Estimates, from a fitted model

Columns: ML-estimated formation enthalpy [eV atom⁻¹]; ML-estimated bulk modulus [GPa]; ML-estimated shear modulus [gigapascals]; ML-estimated Debye temperature [kelvins]
Co7Rh [Fm-3m]: -0.01, 189, 80, 430
Pr(HSe)3: -0.9, 27.2, 14, 206
Cd2Cu3Br10: -0.72, 16.4, 8, 141
Al0.2Zr0.8F3.4: -3.9, 66, 36, 408
DyFeS3: -1.5, 81, 38, 303
Y2Se3 [R-3m]: -2.1, 46.5, 24, 239
AlF5: -2.6, 18.9, 21, 389
TiSn3O8: -2.3, 199, 100, 587
CuH2Cl2S: -0.55, 18.5, 9, 217
In4CS4: -0.50, 36.8, 20, 225
SeF6: -1.6, 6.9, 4.3, 152
Eu3BiO: -1.9, 52, 31, 206
SrGa: -0.45, 32.3, 19, 232
YSI: -2.1, 23.0, 14, 182
YbSc2: -0.06, 37.4, 20, 210
RuLu2: -0.45, 87, 35, 211
SnSe3: -0.36, 27.1, 15, 182
Pb3S4 [P42/mbc]: -0.39, 28.2, 14, 163
Be2N: -0.9, 179, 160, 1256
MoP2C16Cl4: 0.16, 14.2, 9, 240
Bi0.89Sb0.11: 0.00, 34.2, 13, 122
As3Ca5ClO9: -2.6, 60, 29, 363
BiS0.23Se0.77I: -0.36, 23.3, 12, 129
Mg7Sr6F26: -4.0, 69, 34, 419
Lu5Pb3: -0.62, 65, 37, 185
La2Cu2S5: -1.6, 74, 35, 305
Bi8O17 [P1]: -1.1, 81, 42, 266
La4Pt3: -1.0, 67, 17, 147
HfMo: -0.14, 159, 54, 261
InH3: 0.33, 16.4, 12, 230
SrTa: 0.21, 31.9, 16, 157
GaSiCdO4F: -2.5, 127, 56, 463